Rough figures, taken from calculations and perturbed at random

With approximate HSE06, we obtain for B substituting for C paired with substitutional N on the C sublattice in 4H-SiC (P63mc) a transition level above valence band (+1/0) of 0.12 eV.
With approximate HSE06, we obtain for the nearest-neighbour pair of N occupying one O site and S substituting for O in monoclinic HfO2 (remark: N_O–S_O(+7) has rearranged away from the named sites; N_O–S_O(+7) may not be converged; N_O–S_O(+5) may not be converged; a level of N_O–S_O may be missing) a position of the +7/+5 level above the VBM of 0.77 eV.
With approximate HSE06, we obtain for a complex of Cl replacing an O atom and a missing Zr atom in monoclinic ZrO2 (remark: Cl_O–v_Zr(+1) can rearrange into a lower defect; the host may rearrange around Cl_O–v_Zr(+1); Cl_O–v_Zr can rearrange into a lower defect) a +1/-1 thermodynamic level (from VBM) of 1.72 eV.
With approximate HSE06, we obtain for the Si_As substitutional defect paired with substitutional Si on the As site at nearest-neighbour distance in zinc-blende GaAs a transition level above valence band (-1/-2) of 0.61 eV.
Calculations on Si on In's site next to Ti on In's site in bixbyite In2O3 with approximate HSE06 yield a +3/+2 level, VBM-referenced of -0.02 eV.
With approximate HSE06, we obtain for the C-on-Al substitution in the first coordination shell of Mg occupying one Al site in α-Al2O3 (R-3c) (remark: C_Al–Mg_Al(-4) has rearranged away from the named sites; the host may rearrange around C_Al–Mg_Al(-4); C_Al–Mg_Al(-4) may not be converged; C_Al–Mg_Al(-5) has rearranged away from the named sites; the host may rearrange around C_Al–Mg_Al(-5); some electrons of C_Al–Mg_Al(-5) may be the host's own; C_Al–Mg_Al(-5) may not be converged) a transition level above valence band (-4/-5) of 7.56 eV.
Calculations on the Ca_La-Mg_Al complex in rhombohedral perovskite LaAlO3 with approximate HSE06 (remark: the host may rearrange around Ca_La–Mg_Al(+1)) yield a thermodynamic charge transition level (+1/0) from the valence band of 0.5 eV.
Calculations on O on N's site next to a vacancy of N in orthorhombic Si2N2O with approximate HSE06 yield a -1/-2 ionization level above the VBM of 5.27 eV.
Calculations on a complex of Au on the Si site and N replacing a Si atom in silicon with approximate HSE06 yield a transition level above valence band (0/-1) of 0.56 eV.
With approximate HSE06, we obtain for Ga on the Sn sublattice in the first coordination shell of Ga substituting for Sn in litharge-type SnO a ε(0/-2) referenced to the valence band edge of 0.71 eV.
With approximate HSE06, we obtain for La on Hf's site next to W on Hf's site in HfZrO4 (Pc) (an ordered alloy) a -1/-2 ionization level above the VBM of 4.91 eV.
With approximate HSE06, we obtain for the Li_Al-H_i pair in wurtzite AlN a transition level above valence band (+1/0) of 0.88 eV.
Calculations on a complex of an O_P substitution and O replacing a P atom in cubic InP (F-43m) with approximate HSE06 yield a transition level above valence band (+2/0) of 0.89 eV.
Calculations on the nearest-neighbour configuration of Mg on the Ga sublattice and one F atom in place of a host N atom in wurtzite GaN (P63mc) with approximate HSE06 yield a ε(+1/-1) above the valence band maximum of 2.7 eV.
Calculations on a complex of a single F atom replacing S and Re occupying one Mo site at nearest-neighbour separation in bulk 2H-MoS2 with approximate HSE06 yield a 0/-1 charge-state transition energy above the VBM of 1.69 eV.
Calculations on interstitial potassium beside a carbon atom occupying an oxygen site in alpha-quartz SiO2 (P3221) with approximate HSE06 yield a ε(+1/0) − E_V of 3.64 eV.